{"formula": "Cs₂SrP₂S₇", "sg": "C2/c, monoclinic", "case": "(110) face", "xc": "ML-r²SCAN+rVV10", "ionization potential (IP) [eV]": 5.14}
{"formula": "LaCdSbSe", "sg": "Pmmn, orthorhombic", "case": "(021) face", "xc": "ML-r²SCAN+rVV10", "ionization potential (IP) [eV]": 4.46}
{"formula": "Mg₂HfO₄", "sg": "C2/m, monoclinic", "case": "(001) face", "xc": "ML-DFT (r2SCAN)", "ionization potential (IP) [eV]": 6.54}
{"formula": "RbZnInAs₂", "sg": "Pnma, orthorhombic", "case": "(100) face", "xc": "ML-r²SCAN+rVV10", "ionization potential (IP) [eV]": 3.19}
{"formula": "copper tungstate (CuWO₄)", "sg": "Imma, orthorhombic", "case": "(001) face", "xc": "ML-r²SCAN+U+rVV10", "ionization potential (IP) [eV]": 8.13}
{"formula": "MgHfGe₃O₉", "sg": "P-1, triclinic", "case": "(10-3) face", "xc": "ML-DFT (r2SCAN)", "ionization potential (IP) [eV]": 7.44}
{"formula": "Na₃Mg₂Co₆CuB₄Se₁₆", "sg": "C2, monoclinic", "case": "(001) face", "xc": "ML-DFT (r2SCAN)", "ionization potential (IP) [eV]": 4.55}
{"formula": "Sr₃Zr₂O₇", "sg": "Cmc2₁, orthorhombic", "case": "(100) face", "xc": "ML-DFT (r2SCAN)", "ionization potential (IP) [eV]": 4.38}
{"formula": "SrTi(RhO₃)₂", "sg": "R-3, rhombohedral", "case": "(0001) face", "xc": "ML-DFT (r2SCAN)", "ionization potential (IP) [eV]": 2.20}
{"formula": "Dy₄Te₃S₄", "sg": "C2/m, monoclinic", "case": "(11-1) face", "xc": "ML-DFT (r2SCAN)", "remark": "4f levels left out", "ionization potential (IP) [eV]": 5.62}
{"formula": "K4GeSe4", "sg": "P21", "case": "(001) surface", "xc": "ML-r²SCAN+rVV10", "ionization potential (IP) [eV]": 4.03}
{"formula": "Rb₂NaCaBr₅", "sg": "Cmc2₁, orthorhombic", "case": "(130) face", "xc": "ML-r²SCAN+rVV10", "ionization potential (IP) [eV]": 6.11}
{"formula": "CdZn4Te5", "sg": "P21", "case": "(201) surface", "xc": "ML-r²SCAN+rVV10", "ionization potential (IP) [eV]": 5.46}
{"formula": "Rb₄HgW₂S₆F₆", "sg": "R-3m, rhombohedral", "case": "(0001) face", "xc": "ML-DFT (r2SCAN)", "ionization potential (IP) [eV]": 5.15}
{"formula": "Rb₃TaSe₄", "sg": "I-43m, cubic", "case": "(100) face", "xc": "ML-r²SCAN+rVV10", "ionization potential (IP) [eV]": 4.96}
{"formula": "CaTi₂SnO₆", "sg": "Pmc2₁, orthorhombic", "case": "(110) face", "xc": "ML-DFT (r2SCAN)", "ionization potential (IP) [eV]": 5.44}